Machine-learning estimates, not calculations

I4/mcm SrS2(100) on R-3m Sb2Te2Se(0001) by surrogate r2SCAN+rVV10 → work per unit area to separate the interface into two free surfaces 0.4 J/m^2
cubic Mo3Ge(100)/cubic MgTe2(100) by surrogate r2SCAN+rVV10 (remark: this method failed a lab check: work of separation) → work per unit area to separate the interface into two free surfaces 2.37 J/m^2
P4/mbm Ta3B2(111) on I41/amd ScVO4(101) by surrogate r2SCAN+rVV10 (remark: this method failed a lab check: work of separation) → work per unit area to separate the interface into two free surfaces 2.2 J/m^2
hexagonal Be(0001)/cubic YMg(110) by surrogate r2SCAN+rVV10 → work per unit area to separate the interface into two free surfaces 2.66 J/m^2
orthorhombic Cu3Sn(100)/rhombohedral Al2O3(0001) by surrogate r2SCAN+rVV10 (remark: this method failed a lab check: work of separation) → work per unit area to separate the interface into two free surfaces 0.92 J/m^2
W(110) deposited on Mo5Si3(101) by surrogate r2SCAN+rVV10 (remark: this method has passed no lab check, and failed one on pairs that react) → reversible work per unit area to separate the interface into two free surfaces 4.99 J/m^2
hexagonal Zr(0001)/cubic KMgF3(100) by surrogate r2SCAN+rVV10 (remark: this method failed a lab check: work of separation) → work per unit area to separate the interface into two free surfaces 0.84 J/m^2
cubic Rb2Te(110)/tetragonal Bi2O2Se(103) by surrogate r2SCAN+rVV10 → work per unit area to separate the interface into two free surfaces 0.54 J/m^2
I4/mmm Y2BiO2(101) on Immm Nb3B4(001) by surrogate r2SCAN+rVV10 → work per unit area to separate the interface into two free surfaces 1.89 J/m^2
B2 HoHg(111)/hexagonal Nb4AlC3(0001) by surrogate r2SCAN+rVV10 → work per unit area to separate the interface into two free surfaces 3.16 J/m^2
monoclinic TiS3(001)/cubic Ag2O(100) by surrogate r2SCAN+rVV10 → work per unit area to separate the interface into two free surfaces 0.75 J/m^2
P63/mmc TiSe(10-10) on P2/c LuTaO4(11-1) by surrogate r2SCAN+rVV10 (remark: this method failed a lab check: work of separation) → work per unit area to separate the interface into two free surfaces 1.03 J/m^2
Bi(0001) deposited on Ni2B(112) by surrogate r2SCAN+rVV10 (remark: this method has passed no lab check, and failed one on pairs that react) → reversible work per unit area to separate the interface into two free surfaces 1.86 J/m^2
rhombohedral Ni3C(11-23)/orthorhombic CdP2(110) by surrogate r2SCAN+rVV10 (remark: this method failed a lab check: work of separation) → work per unit area to separate the interface into two free surfaces 2.16 J/m^2
Hf(0001) on GeO2(100) (rutile structure) by surrogate r2SCAN+rVV10 (remark: this method failed a lab check: a work of adhesion's change between two substrates) → reversible work per unit area to separate the interface into two free surfaces 5.82 J/m^2
CuAu(101) on ZnGa2O4(001) (spinel structure) by surrogate r2SCAN+rVV10 (remark: this method failed a lab check: a work of adhesion's change between two substrates) → reversible work per unit area to separate the interface into two free surfaces 0.98 J/m^2
orthorhombic Pd3S(111)/body-centered cubic W(100) by surrogate r2SCAN+rVV10 → work per unit area to separate the interface into two free surfaces 5.06 J/m^2
D03 Fe3Si(111)/CrVO4-type InVO4(010) by surrogate r2SCAN+rVV10 (remark: this method failed a lab check: work of separation) → work per unit area to separate the interface into two free surfaces 2.23 J/m^2
B1 TbTe(100)/hexagonal Ru(10-10) by surrogate r2SCAN+rVV10 → work per unit area to separate the interface into two free surfaces 2.84 J/m^2
orthorhombic Y3Ge5(011)/face-centered cubic Au(100) by surrogate r2SCAN+rVV10 → work per unit area to separate the interface into two free surfaces 2.32 J/m^2
CoAl(110) on Pd2Si(11−21) (Fe2P structure) by surrogate r2SCAN+rVV10 (remark: this method has passed no lab check, and failed one on pairs that react) → reversible work per unit area to separate the interface into two free surfaces 3.23 J/m^2
Al3Sc(111) on Ta-ended Ta2N(10−11) (ε-Fe2N structure) by surrogate r2SCAN+rVV10 (remark: this method has passed no lab check, and failed one on pairs that react) → reversible work per unit area to separate the interface into two free surfaces 3.5 J/m^2
tetragonal Sn(101)/tetragonal NbRu(110) by surrogate r2SCAN+rVV10 → work per unit area to separate the interface into two free surfaces 3.05 J/m^2
hexagonal Zn(0001)/trigonal CaCd2Sb2(10-11) by surrogate r2SCAN+rVV10 (remark: this method failed a lab check: work of separation) → work per unit area to separate the interface into two free surfaces 0.82 J/m^2